These calculated values have been blurred a little, so none is exact

Q: What does approximate hybrid DFT (HSE06) give for a C–Li defect pair (C(O)–Li(i)) in beta-gallium sesquioxide (remark: the host may rearrange around C_O–Li_i(+4))?
A: The pairing energy for C(O)⁺³ + Li(i)⁺¹ → (C(O)–Li(i))⁺⁴ (positive if bound) is -0.91 eV.